Machine-learning estimates, not calculations

When Ti on Al's site next to interstitial Li in α-Al2O3 (R-3c) is calculated with ML-estimated DFT-HSE06, the binding energy (positive if they attract) (Fermi level at the conduction band's bottom) is 0.62 eV.
We ran ML-estimated DFT-HSE06 on Be_In–Ba_In in c-In2O3 and found that its binding energy (positive if they attract) (Ba_In(-1) + Be_In(+1) → Ba_In–Be_In(0)) is 1.62 eV.
We ran ML-DFT-HSE06 on N_i–Be_Ga in β-Ga2O3 and found that its binding energy (positive if they attract) (Be_Ga(-1) + N_i(0) → Be_Ga–N_i(-1)) is 0.46 eV.
When Zn_Zr–Hf_Zr in m-ZrO2 is calculated with ML-predicted DFT-HSE06, the binding energy (positive if they attract) (between neutral defects) is 0.07 eV.
We ran estimated DFT-HSE06 on V_Hf–W_Hf in monoclinic hafnium zirconium oxide HfZrO4 (Pc, no. 7) (an ordered alloy) and found that its binding energy (positive if they attract) (W_Hf(-3) + v_Hf(-4) → W_Hf–v_Hf(-7)) is -1.25 eV.
We ran ML-estimated DFT-HSE06 on Na_i–Se_Si in Si and found that its binding energy (positive if they attract) (Fermi level at mid-gap) is 0.15 eV.
We ran ML-estimated DFT-HSE06 on Sn_La–P_O in rhombohedral AlLaO3 (R-3c, no. 167) and found that its binding energy (positive if they attract) (P_O(+3) + Sn_La(+1) → P_O–Sn_La(+4)) is 1.03 eV.
We ran ML-DFT-HSE06 on O_i–As_O in alpha-quartz SiO2 and found that its binding energy (positive if they attract) (As_O(-1) + O_i(0) → As_O–O_i(-1)) is 3.5 eV.